Approximate values: calculated results with some random noise added.

For the MgS₀.₃₁₂₅Se₀.₁₂₅Te₀.₅₆₂₅/In₀.₄₃₇₅Ga₀.₅₆₂₅P₀.₃₁₂₅Sb₀.₆₈₇₅ heterojunction, pseudomorphic on GaSb(110), approximate HSE06 with spin–orbit coupling gives the hole barrier from the first layer into the second as about -1.49 eV.
In the approximate dielectric-dependent hybrid with spin–orbit coupling description of the LaAl₀.₇₅Lu₀.₂₅O₃/KNbO₃ heterojunction, pseudomorphic on SrTiO₃(001), the hole barrier from the first layer into the second is 0.37 eV.
The approximate HSE06 with spin–orbit coupling data give the hole barrier from the first layer into the second for the GaAs/GaAsP (P content 31.25%) heterojunction, pseudomorphic on AlAs(001) as about 0.10 eV.
Density functional theory with approximate HSE06 with spin–orbit coupling puts the hole barrier from the first layer into the second for the ZnSSe (Se content 87.5%)/ZnMgS (Zn content 31.25%) heterojunction, pseudomorphic on GaAs(001) at 1.15 eV.
For the InGaN (In content 6.25%)/AlGaN (Al content 12.5%) heterojunction, pseudomorphic on GaN(101̄0) (remark: this method failed a lab check: barrier for holes), the hole barrier from the first layer into the second at the approximate HSE06 with spin–orbit coupling level of theory is about -0.1 eV.
For the hole barrier from the first layer into the second for the ZnTe/CdSTe (Te content 37.5%) heterojunction, pseudomorphic on ZnTe(001), the approximate HSE06 with spin–orbit coupling value is about 0.5 eV.
The approximate HSE06 with spin–orbit coupling result for the hole barrier from the first layer into the second of the ZnMgSe (Zn content 6.25%)/Zn₀.₀₆₂₅Cd₀.₉₃₇₅S₀.₅₆₂₅Se₀.₄₃₇₅ heterojunction, pseudomorphic on InP(001) is about -0.63 eV.
For the KTaO₃/CaZr₀.₂₅Hf₀.₇₅O₃ heterojunction, pseudomorphic on CaZr₀.₂₅Hf₀.₇₅O₃(001), the approximate dielectric-dependent hybrid with spin–orbit coupling hole barrier from the first layer into the second is about 0.2 eV.
The hole barrier from the first layer into the second that approximate HSE06 with spin–orbit coupling assigns to GaAs0.8125P0.1875/In0.5625Al0.4375P on GaAs(001) is about 0.54 eV.
For reference, the approximate HSE06 with spin–orbit coupling hole barrier from the first layer into the second for the ZnCdTe (Zn content 81.25%)/ZnTe heterojunction, pseudomorphic on ZnTe(001) is 0.0 eV.
In this work, the hole barrier from the first layer into the second for the GaPSb (Sb content 37.5%)/GaAs heterojunction, pseudomorphic on GaAs(001) at the approximate HSE06 with spin–orbit coupling level is about 0.4 eV.
[approximate dielectric-dependent hybrid with spin–orbit coupling] The hole barrier from the first layer into the second for the β-AlIn₀.₂₅Ga₀.₇₅O₃/β-AlGaO₃ heterojunction, pseudomorphic on β-AlIn₀.₂₅Ga₀.₇₅O₃(010) (remark: this method failed a lab check: barrier for holes) is about -0.3 eV.
At the approximate HSE06 with spin–orbit coupling level, the hole barrier from the first layer into the second for the InAs/AlSb heterojunction, pseudomorphic on InAs(001) is -0.2 eV.
The predicted hole barrier from the first layer into the second for the β-Ga₂O₃/β-Al₀.₇₅In₀.₅Ga₀.₇₅O₃ heterojunction, pseudomorphic on β-Al₁.₂₅In₀.₅Ga₀.₂₅O₃(2̄01) (remark: this method failed a lab check: barrier for holes), using approximate dielectric-dependent hybrid with spin–orbit coupling, is about -0.2 eV.
When the PbHfO₃/BaZrO₃ heterojunction, pseudomorphic on LaInO₃(001) is treated with approximate dielectric-dependent hybrid with spin–orbit coupling, the hole barrier from the first layer into the second is about 0.81 eV.
The table lists the approximate HSE06 with spin–orbit coupling hole barrier from the first layer into the second for the In₀.₃₁₂₅Al₀.₃₁₂₅Ga₀.₃₇₅As/InGaAs (In content 25%) heterojunction, pseudomorphic on In₀.₆₂₅Ga₀.₃₇₅P(001) as about -0.3 eV.
The approximate HSE06 with spin–orbit coupling number for the hole barrier from the first layer into the second of the ZnSTe (Te content 68.75%)/InP heterojunction, pseudomorphic on InP(110) is 0.3 eV.
Next is the ZnCdTe (Zn content 31.25%)/MgSeTe (Te content 75%) heterojunction, pseudomorphic on CdTe(001), where approximate HSE06 with spin–orbit coupling puts the hole barrier from the first layer into the second at about 0.85 eV.
